Surrogate-model predictions for known or invented materials (not first-principles results)

With ML-r²SCAN+rVV10 with HSE06 band edges, we obtain for V_P in Mg2P2Se6 (R-3) (remark: further charges may be stable) a transition level above valence band (0/-1) of 1.92 eV. With ML-r²SCAN+rVV10 with HSE06 band edges, we obtain for Au_Cd in BeCd4Se5 (I-4) (remark: further charges may be stable) a transition level above valence band (0/-1) of 0.91 eV. With ML-HSE06, we obtain for Dy_Hf in hafnon (HfO4Si) (remark: further charges may be stable; 4f levels left out) a transition level above valence band (0/-1) of 0.34 eV. With ML-DD-RSH-CAM, we obtain for Cr_Ge in Ag2CdGeSeTe3 (Cm) (remark: further charges may be stable) a transition level above valence band (0/-1) of 0.36 eV. With ML-HSE06, we obtain for P vacancy in In3GaP4 (P-4m2) (remark: further charges may be stable) a transition level above valence band (0/-1) of 1.20 eV. With ML-r²SCAN with HSE06 band edges, we obtain for Cs vacancy in CsVO2F2 (P21) (remark: further charges may be stable) a transition level above valence band (0/-1) of 1.43 eV. With ML-HSE06, we obtain for Li on Mg's site in MgGeP2 (I-42d) (remark: further charges may be stable) a transition level above valence band (0/-1) of 0.09 eV. Calculations on Ta_Hf in BaF6Hf (Cmme) with ML-DD-RSH-CAM (remark: further charges may be stable) yield a transition level above valence band (0/-1) of 9.34 eV. With ML-HSE06, we obtain for Ru_O in Al4BaO7 (Pnma) (remark: further charges may be stable) a transition level above valence band (0/-1) of 3.97 eV. With ML-HSE06, we obtain for C_O in GeO2 (P4_2/mnm) (remark: further charges may be stable) a transition level above valence band (0/-1) of 2.22 eV. With ML-r²SCAN with HSE06 band edges, we obtain for V_Zr in sillenite Bi12O20Zr (remark: further charges may be stable) a transition level above valence band (0/-1) of 1.18 eV. Calculations on Mg on Ga's site in GaAl2N3 (Cc) with ML-HSE06 (remark: further charges may be stable) yield a transition level above valence band (0/-1) of 0.65 eV. Calculations on O vacancy in Ca4La6U4W9O50 (P2) with ML-DD-RSH-CAM (remark: further charges may be stable) yield a transition level above valence band (0/-1) of 3.04 eV. With ML-HSE06, we obtain for Al_Y in GaO3Y (Pnma) (remark: further charges may be stable) a transition level above valence band (0/-1) of 5.44 eV. Calculations on C_N in BaN6 (P2_1/m) with ML-HSE06 (remark: further charges may be stable) yield a transition level above valence band (0/-1) of 1.76 eV. Calculations on Al_Gd in AsGd2O5 (P-1) with ML-r²SCAN with HSE06 band edges (remark: further charges may be stable) yield a transition level above valence band (0/-1) of 3.68 eV. Calculations on vanadium incorporated on the Nb sublattice in wolframite-type InNbO4 with ML-DD-RSH-CAM (remark: further charges may be stable) yield a transition level above valence band (0/-1) of 3.57 eV. Calculations on Li_B in AgBS2 (I-42d) with ML-r²SCAN+rVV10 with HSE06 band edges (remark: further charges may be stable) yield a transition level above valence band (0/-1) of 0.44 eV. With ML-r²SCAN with HSE06 band edges, we obtain for Mg_In in InPS4 (I-4) (remark: further charges may be stable) a transition level above valence band (0/-1) of 0.74 eV. Calculations on Na on Cd's site in MgCdTe2 (R3m) with ML-r²SCAN+rVV10 with HSE06 band edges (remark: further charges may be stable) yield a transition level above valence band (0/-1) of 0.26 eV. Calculations on F on Se's site in AgGaTeSe (Cc) with ML-HSE06 (remark: further charges may be stable) yield a transition level above valence band (0/-1) of 0.90 eV. With ML-HSE06, we obtain for Ni on Ga's site in CaGd7Ga5O19 (Ia-3d) (remark: further charges may be stable) a transition level above valence band (0/-1) of 1.62 eV. With ML-DD-RSH-CAM, we obtain for Li_Mg in Al2MgS4 (R-3m) (remark: further charges may be stable) a transition level above valence band (0/-1) of 0.90 eV.